Estimates, from a fitted model

# ML-estimated refraction index
O5SW = 1.94
Ni2O5Se = 1.92
Zn(NH3)2I2 = 1.78
Al2PrS6Sc = 2.61
KAs2BGe2O11 = 1.68
N2H8Te0.03Pt0.97Cl6 = 1.80
Zn1.6Co0.4SeO3F2 = 1.76
O6Se2Si = 1.80
CrF8Li5 [No. 65] = 1.42
AgF5O6 = 1.80
BaH2O8P2Sr = 1.64
Al5Eu2La7S20 = 2.50
Cu3F19KNa3Yb3 = 1.45
Na2Ni3As4O14 = 1.76
CsMo2O8Sm = 1.87
Pd0.038Zn0.342Sr0.31Ba0.31F2 = 1.46
NRbSSi = 1.89
Al2Ca3Na12O12 [No. 230] = 1.65
O9Pt2Sr5 [No. 150] = 2.12
CrF6FeRb = 1.50
OP2 = 2.36
F10I3NO4 = 1.63
BBa2Cl2NaO3 = 1.68
K2NiBr4(H2O)2 = 1.69
NaSiAlH2O5 = 1.54
Ca9Ge2O26Rb6S6 = 1.66
Sb2SiZn = 3.86
F2N15Zn3 = 1.65
Mg2.9Cd0.1As2O8 [No. 14] = 1.67
Fe3H6NaO14Se2 = 1.89
Ca2O7Se2Zn [No. 113] = 1.77
Ba2Nd2Sn2Cu2O11 = 2.18